Machine-learning estimates, not calculations

Calculations on I migration by the interstitial mechanism in MgO (Fm-3m) (rock-salt, charge -1) with ML-estimated r2SCAN yield a rate-limiting migration barrier of 1.12 eV.
With estimated HSE06, we obtain for Ca migration by the interstitial mechanism in ZrSiO4 (I41/amd) (zircon-type, charge +2) a migration enthalpy of 0.27 eV.